{"formula": "Mn2Au3Zn intermetallic", "sg": "#10", "xc": "ML-DFT-r2SCAN", "cohesion energy [eV/atom]": 3.28}